Neural-network predictions (not first-principles results):

52.7Ga2O3·32.1GeO2·15.3ZnO glass
functional: ML-r2SCAN+rVV10
remark: a learned potential made the glass
average cation coordination number: 4.56

71.8SiO2·25Bi2O3·3.2K2O glass
functional: ML-r2SCAN+rVV10
remark: a learned potential made the glass
average cation coordination number: 4.58

73.8HfO2·19La2O3·7.1TiO2 glass
functional: ML-r2SCAN+rVV10
remark: a learned potential made the glass
average cation coordination number: 6.52

amorphous Nb75Zr25 oxide
functional: ML-r2SCAN+rVV10
remark: a learned potential made the glass
average cation coordination number: 5.82

(GeO2)0.98(Bi2O3)0.02 glass
functional: ML-r2SCAN+rVV10
remark: a learned potential made the glass
average cation coordination number: 4.09

62Nb2O5·38Y2O3 glass
functional: ML-r2SCAN+rVV10
remark: a learned potential made the glass
average cation coordination number: 6.20

Hf0.59Si0.28Al0.13O1.659N0.184 glass
functional: ML-r2SCAN+rVV10
remark: a learned potential made the glass
average cation coordination number: 5.36

amorphous Hf38N32Pd30 oxynitride with 42% N
functional: ML-r2SCAN+rVV10
remark: a learned potential made the glass
average cation coordination number: 5.09

Hf0.35Si0.33Bi0.32O0.939N0.601 glass
functional: ML-r2SCAN+rVV10
remark: a learned potential made the glass
average cation coordination number: 5.06

47.3HfO2·21.2In2O3·18.2SnO2·13.3ZnO glass
functional: ML-r2SCAN+rVV10
remark: a learned potential made the glass
average cation coordination number: 5.81

amorphous P52Si48 oxide
functional: ML-r2SCAN+rVV10
remark: a learned potential made the glass
average cation coordination number: 4.08

amorphous Si58B42 oxynitride with 34% N
functional: ML-r2SCAN+rVV10
remark: a learned potential made the glass
average cation coordination number: 3.53

67.8HfO2·21.1PbO·6.1La2O3·5Nb2O5 glass
functional: ML-r2SCAN+rVV10
remark: a learned potential made the glass
average cation coordination number: 6.11

Si0.62B0.29Ti0.09O1.693N0.108 glass
functional: ML-r2SCAN+rVV10
remark: a learned potential made the glass
average cation coordination number: 3.74

(ZrO2)0.69(TiO2)0.31 glass
functional: ML-r2SCAN+rVV10
remark: a learned potential made the glass
average cation coordination number: 6.34

Si0.89Y0.06Al0.05O0.932N0.675 glass
functional: ML-r2SCAN+rVV10
remark: a learned potential made the glass
average cation coordination number: 4.12